Estimated by a model fitted to DFT

{"formula": "tetragonal Fe2B(001) on tetragonal TiGa3(001)", "xc": "estimated r²SCAN+rVV10", "work of separation [J/m²]": 4.42}
{"formula": "Ga(010)–B-terminated aluminium diboride-type ScB2(11−21) interface", "xc": "estimated r²SCAN+rVV10", "remark": "this method has passed no lab check, and failed one on pairs that react", "work of separation [J/m²]": 2.5}
{"formula": "Pt(111)–W5Si3-type W5Si3(101) interface", "xc": "estimated r²SCAN+rVV10", "remark": "this method has passed no lab check, and failed one on pairs that react", "work of separation [J/m²]": 4.77}
{"formula": "P42/nmc Nb4O5(100) on R3c BiFeO3(11-20)", "xc": "estimated r²SCAN+rVV10", "remark": "this method failed a lab check: work of separation", "work of separation [J/m²]": 2.82}
{"formula": "fcc Th(100) on cubic TiNiSn(100)", "xc": "estimated r²SCAN+rVV10", "remark": "this method failed a lab check: work of separation", "work of separation [J/m²]": 2.61}
{"formula": "cubic Pd3Sn(111) on monoclinic TaTe2(20-1)", "xc": "estimated r²SCAN+rVV10", "work of separation [J/m²]": 1.13}
{"formula": "Pm-3m ScPt(110) on I41/amd YSi2(103)", "xc": "estimated r²SCAN+rVV10", "work of separation [J/m²]": 2.17}
{"formula": "hexagonal Hf2S(0001) on orthorhombic ZrSi(001)", "xc": "estimated r²SCAN+rVV10", "work of separation [J/m²]": 3.27}
{"formula": "tetragonal Cu2ZnGeSe4(101) on tetragonal MnO2(110)", "xc": "estimated r²SCAN+rVV10", "work of separation [J/m²]": 1.26}
{"formula": "orthorhombic Cu3Sn(001) on orthorhombic SrBi2Ta2O9(100)", "xc": "estimated r²SCAN+rVV10", "remark": "this method failed a lab check: work of separation", "work of separation [J/m²]": 0.82}
{"formula": "P-3m1 Pr2O3(0001) on R-3m KDyS2(0001)", "xc": "estimated r²SCAN+rVV10", "work of separation [J/m²]": 0.42}
{"formula": "orthorhombic SrZrO3(010) on orthorhombic Sr3P4(100)", "xc": "estimated r²SCAN+rVV10", "work of separation [J/m²]": 0.92}